To the reader: each result here is what a machine-learned model estimates the named functional would give, not a calculation or measurement. Some random noise has been added.

For a system consisting of an extra Li atom between lattice sites attached to a monovacancy with four Be substituted in its first shell in silicon, the ML-estimated HSE06 incremental binding energy (separate cluster and interstitial minus the combined complex, all neutral) is 1.97 eV.
The short answer is that the ML-estimated HSE06 neutral-state binding energy for P substituting for Zn next to one Na atom in an interstitial position in zinc-blende ZnTe is 1.0 eV.
At the ML-estimated HSE06 level, the pair binding energy for a single H atom replacing O immediately neighbouring Ca at a site normally held by Ti in TiO2 (I41/amd) (remark: all defects neutral) is 1.3 eV.
The ML-estimated r2SCAN prediction for the interfacial segregation energy of a single Au interstitial at the interface of Cd (hcp) on Si(001) (remark: an idealized interface) is -2.9 eV.
What does ML-estimated r2SCAN give for the segregation energy (dopant energy at the best interface site minus that inside the semiconductor) of substitutional P on the Si site at the interface of Zr5Ge3 on Si(111) (remark: an idealized interface)? -0.7 eV.
For a system consisting of a layer of NiAl(110) on a substrate of CoSi2(110) (fluorite structure) with O impurities at 4.2e14 cm⁻² sandwiched between them (remark: this method has passed no lab check, and failed one on pairs that react), the ML-estimated r2SCAN+rVV10 interfacial work of separation is 1.85 J/m².
ML-estimated r2SCAN predicts the segregation energy (minimum dopant energy over interface sites minus its energy within the semiconductor) for one B atom in an interstitial position at the boundary between SiGe(001) and a film of Pd3Sn (relaxed from COD 9004160) (remark: an idealized interface) to be -2.2 eV.
